These calculated values have been blurred a little, so none is exact

wurtzite GaN, O_N-P_N complex by approximate HSE06 -> binding energy in the neutral charge state 0.38 eV
monoclinic HfO2, nearest-neighbor pair of N at an O site and substitutional F on the O sublattice by approximate HSE06 (remark: F_O–N_O(+6) may not be converged; the host may rearrange around N_O(+6); N_O(+6) may not be converged) -> binding energy (positive if they attract) (Fermi level at the host's own trapped hole's level) -1.04 eV
4H-SiC, Sb interstitial, q = +3 by approximate HSE06 -> migration enthalpy (within the (0 0 1) plane) 3.36 eV